# Predictions of a model fitted to DFT for real and hypothetical materials

1. NbTa15LiAg15O48 [P1]: ML-r2SCAN, over all directions effective mass of electrons 0.67 mₑ
2. B7AsP6 [C2/m]: ML-r2SCAN meta-GGA effective mass of electrons 0.38 mₑ
3. TiAg2Cl6 [R-3]: ML-r2SCAN+rVV10 effective mass of electrons 3.4 mₑ
4. AlInZn4As2Se4 [C2]: ML-r2SCAN meta-GGA effective mass of electrons 0.129 mₑ